Estimated by a model fitted to DFT

* P4$_{2}$/mnm MgH$_{2}$ (100)/F-43m CdTe (100) stack: ML-predicted r2SCAN+rVV10 separation work 0.5 J/m²
* I4/mcm Ta$_{2}$Ni (211)/P6$_{3}$/mmc CuS (0001) stack: ML-predicted r2SCAN+rVV10 separation work 4.2 J/m²
* Pm-3m ThTe (110)/Cmc2$_{1}$ Bi$_{2}$SiO$_{5}$ (100) stack: ML-predicted r2SCAN+rVV10 (remark: this method failed a lab check: work of separation) separation work 3.4 J/m²
* P4/mmm CuAu (001)/P4/nmm PaAs$_{2}$ (001) stack: ML-predicted r2SCAN+rVV10 separation work 2.7 J/m²